These calculated values have been blurred a little, so none is exact

formula; case; functional; remark; result
monoclinic HfO2; Ca atom occupying a Hf site next to Ta on the Hf site; approximate HSE06; -; fixed-charge binding energy (q = -3) -0.61 eV
4H-SiC; B substituting for Si paired with the Ga-on-Si substitution at nearest-neighbour distance; approximate HSE06; -; transition level for -1/-2 relative to the VBM 1.22 eV
wurtzite GaN; C on Ga's site next to a vacancy of N; approximate HSE06; C_Ga–v_N can rearrange into a lower defect; binding energy (positive if they attract) (C_Ga(+1) + v_N(-1) → C_Ga–v_N(0)) 1.83 eV